# Surrogate-model predictions for possibly hypothetical materials

bilayer of V2PdSe6 | ML-r2SCAN+rVV10 (remark: this method failed a lab check) | work of separation 0.378 J/m²
(001) Y2Be2MnGe2O10 surface [P21/c, #14] | ML-r2SCAN+U | ionization potential 5.10 eV
Sr2GdTa3O11 [Immm, #71] | ML-GW (G₀W₀@r2SCAN) | predicted band gap 5.13 eV
Fm-3m GeTe(111) on P4/nbm BaAl2Te4(100) | ML-r2SCAN+rVV10 with HSE06 band edges | valence offset (film less substrate) 1.72 eV
Mg0.0625Cd0.125Zn0.8125O/Mg0.1875Cd0.25Zn0.5625O on ZnO(0001) | ML-HSE06 + spin-orbit coupling (remark: this method failed a lab check) | hole barrier from the first layer into the second 0.09 eV
diamond (111) with a Nb3Ga overlayer | ML-r2SCAN with HSE06 band edges (remark: this method failed a lab check) | electron barrier 3.99 eV
Pr4AsTe3 [C2/m, #12] | ML-r2SCAN+rVV10 | bulk modulus 64 GPa
SmYNiN2 [Pnma, #62] | ML-r2SCAN, from the Fermi surface | mean plasma frequency 1.29 eV
c-BN (001) with a NbRh overlayer | ML-r2SCAN meta-GGA | interface energy 3.64 J/m²
CaTeSbP [P-1, #2] | ML-r2SCAN meta-GGA | electronic permittivity by r2SCAN 13.6
Rb2Mg3Sc6S13 [P-1, #2], S self-interstitial (S_i) | ML-r2SCAN+rVV10 with HSE06 band edges (remark: further charges may be stable) | transition level above valence band (+1/0) 0.43 eV
KAl6ZnSbS9 [R3m, #160] | ML-r2SCAN, quasi-harmonic to first order | mean linear thermal expansion at 300 K by r2SCAN 8.6 10⁻⁶/K
Tm7P3S6 [P-31m, #162] | ML-r2SCANh | static dielectric constant 17.0
Sr3In2O6 [R-3c] | ML-r2SCAN meta-GGA | electronic permittivity by r2SCAN 3.89
Sr2La2NiTi3O12 [P1, #1] | ML-r2SCAN meta-GGA | formation energy -3.33 eV/atom
Pnma GeS(100) on R-3m CdCl2(0001) | ML-r2SCAN+rVV10 with HSE06 band edges | valence offset (film less substrate) 3.70 eV